Estimates for ideal, clean interfaces

C2/m As2Te3(100) on P4/nmm BaHfN2(001) was studied in ML-estimated r²SCAN+rVV10, where its work of separation equals 0.52 J/m².